Approximate values from a learned model for real and hypothetical materials (not calculations):

Ho2Hf2O7 (Fd-3m), at 300 K
functional: ML-DFT-r2SCAN
lattice thermal conductivity without isotope scattering: 1.63 W/m·K

amorphous Ta25Se58Te17
functional: ML-r2SCAN+rVV10
remark: a learned potential made the glass
density: 6.60 g/cm3